Estimated by a model fitted to DFT

* monoclinic HfO2 in P21/c, C on Hf's site next to In on Hf's site: estimated HSE06 (remark: shallow levels aren't counted) 0/-1 level, VBM-referenced 1.16 eV